Predictions of a model fitted to DFT (not simulated directly):

ML-r²SCAN predicts that NaKSe2F6 [C2/c] has a mean electron mass of 3.3 m_e.